1. K3CaU2P6 in P21/c: ML-hybrid DFT (HSE06) predicted bandgap 1.26 eV
2. Ag3AuSe2 in I4132: ML-hybrid DFT (HSE06) predicted bandgap 0.75 eV
3. YP7 in P21/c: ML-GW (G₀W₀@HSE06) predicted bandgap 1.34 eV
4. Ca4Se3S in P4/mmm: ML-hybrid DFT (HSE06) predicted bandgap 3.02 eV
5. kutnahorite (CaMn(CO3)2): ML-hybrid DFT (HSE06) predicted bandgap 5.65 eV
6. Na4Th2Ge2Te6Se5 in P212121: ML-hybrid DFT (HSE06) predicted bandgap 1.51 eV
7. K6Co4Cl7F7 in I4/mmm: ML-hybrid DFT (HSE06) predicted bandgap 4.68 eV
8. BaZr(PO4)2 in C2/m: ML-hybrid DFT (HSE06) predicted bandgap 6.07 eV
9. C15H21N2P in P-1: ML-hybrid DFT (HSE06) predicted bandgap 4.27 eV
10. BaZnV2O7 in P21/c: ML-hybrid DFT (HSE06) predicted bandgap 4.64 eV
11. PdSn3O8 in P-3m1: ML-hybrid DFT (HSE06) predicted bandgap 3.13 eV
12. CaY2P3S7 in R3m: ML-GW (G₀W₀@r2SCAN) predicted bandgap 1.91 eV
13. Na2PuMo2O10 in P-1: ML-hybrid DFT (HSE06) predicted bandgap 3.27 eV
14. C15H13MnNO5 in R3c: ML-hybrid DFT (HSE06) predicted bandgap 3.41 eV
15. SrCoF5 in P21/c: ML-hybrid DFT (HSE06) predicted bandgap 4.24 eV
16. V11H14O5 in P21: ML-hybrid DFT (HSE06) predicted bandgap 1.01 eV
17. MnWF6 in R-3: ML-hybrid DFT (HSE06) predicted bandgap 2.27 eV
18. C6H4Ag2AsNO6 in P21: ML-hybrid DFT (HSE06) predicted bandgap 3.19 eV
19. Ca2BiP2 in P4/mbm: ML-hybrid DFT (HSE06) predicted bandgap 0.00 eV
20. LiTiOF3 in Pc: ML-hybrid DFT (HSE06) predicted bandgap 5.20 eV
21. YMgIn3SnN6 in P21: ML-GW (G₀W₀@r2SCAN) predicted bandgap 1.75 eV
22. C8H12Cl3N5Os in C2/c: ML-hybrid DFT (HSE06) predicted bandgap 3.04 eV
23. La2BiO2 in Cmme: ML-hybrid DFT (HSE06) predicted bandgap 0.00 eV
24. YAuNiSe in Cmme: ML-hybrid DFT (HSE06) predicted bandgap 0.00 eV